Estimated by a model fitted to DFT

compound, symmetry, system, functional, remark, result
α-GaN, -, C_Ga-F_N pair, ML-HSE06, shallow levels aren't counted, thermodynamic +1/0 level above the valence band 3.17 eV
β-Ga2O3, C2/m, complex of Sr at a site normally held by Ga and one K atom in an interstitial position at nearest-neighbour separation, ML-HSE06, -, binding energy (positive if they attract) (between neutral defects) 3.9 eV
bixbyite Y2O3, -, extra F atom between lattice sites directly beside Fe at an interstitial site, ML-estimated HSE06, shallow levels aren't counted, ε(+2/+1) − E_V 1.62 eV
zircon-type HfSiO4, -, F on O's site next to In on Si's site, ML-estimated HSE06, -, fixed-charge binding energy (q = -2) 0.71 eV
3C-SiC, -, Al on the Si sublattice adjacent to substitutional Zn on the Si site, surrogate HSE06, shallow levels aren't counted, transition level above valence band (0/-1) 0.38 eV
"crystalline InGaZnO4, with Ga and Zn ordered in rows", -, complex of Be at a site normally held by Zn and an empty Zn lattice site at nearest-neighbour separation, ML-predicted HSE06, shallow levels aren't counted, position of the -1/-2 level above the VBM 1.33 eV
B4 ZnO, -, 1NN complex of one Cr atom in an interstitial position with a single Ag atom replacing Zn, ML-HSE06, -, binding energy of the complex formed via Ag_Zn(0) + Cr_i(+2) → Ag_Zn–Cr_i(+2) 1.49 eV
α-quartz SiO2, -, one Ge atom in place of a host Si atom in the first coordination shell of the Na_Si substitutional defect, estimated HSE06, shallow levels aren't counted, (-2/-3) level measured from the valence band maximum 4.03 eV